Estimated by a model fitted to DFT

* P4/mmm TaRu(101) on Cmcm HfGe2(010): estimated r²SCAN+rVV10 work of separation per unit area 3.7 J/m2
* Pd₂Ge(101̄0) [P6̄2m]/Rb₂O(111) [Fm3̄m] interface: estimated r²SCAN+rVV10 (remark: this method failed a lab check: work of separation) work of separation per unit area 0.7 J/m2
* Cmcm CaAg(010) on Cc Cu2SiS3(010): estimated r²SCAN+rVV10 (remark: this method failed a lab check: work of separation) work of separation per unit area 1.6 J/m2
* Ba(110) on Sc2Si2O7(110) (thortveitite structure): estimated r²SCAN+rVV10 (remark: this method failed a lab check: a work of adhesion's change between two substrates) interface separation energy 0.7 J/m2
* Fm-3m Au(100) on P42/mnm TiO2(110): estimated r²SCAN+rVV10 (remark: this method failed a lab check: work of separation) work of separation per unit area 0.6 J/m2
* NbAs(103) [I4₁md]/TiTc(111) [Pm3̄m] interface: estimated r²SCAN+rVV10 work of separation per unit area 3.5 J/m2
* NbSi₂(0001)/Pt(111) interface: estimated r²SCAN+rVV10 (remark: this method has passed no lab check, and failed one on pairs that react) interface separation energy 4.4 J/m2
* Sc₃InN(110) [Pm3̄m]/BaAg₂(011) [Imma] interface: estimated r²SCAN+rVV10 work of separation per unit area 1.6 J/m2
* TaRu(101) [P4/mmm]/Ta(111) [Im3̄m] interface: estimated r²SCAN+rVV10 work of separation per unit area 4.4 J/m2
* GeS(001) [Pnma]/Cs₂PbCl₆(100) [Fm3̄m] interface: estimated r²SCAN+rVV10 work of separation per unit area 0.2 J/m2
* P21/c MoO2(10-1) on P6422 TaSi2(0001): estimated r²SCAN+rVV10 work of separation per unit area 2.3 J/m2
* Ir₂P(111) [Fm3̄m]/ZrC(100) [Fm3̄m] interface: estimated r²SCAN+rVV10 work of separation per unit area 3.4 J/m2